Machine-learning estimates, not calculations

When Y(0001) on PdSi(011) (MnP structure) is calculated with estimated r2SCAN+rVV10 (remark: this method has passed no lab check, and failed one on pairs that react), the work of separation is 3.4 J/m². When Fm-3m Rh(110) on Im-3m Ta(110) is calculated with estimated r2SCAN+rVV10, the work of separation is 6.1 J/m². When Ni$_{3}$Sn$_{4}$(001) grown on MgGeAs$_{2}$(001) is calculated with estimated r2SCAN+rVV10 (remark: this method failed a lab check: work of separation), the work of separation is 1.5 J/m². When the Sb(0001)/MoSi$_{2}$(101) interface is calculated with estimated r2SCAN+rVV10 (remark: this method has passed no lab check, and failed one on pairs that react), the work of separation is 1.2 J/m².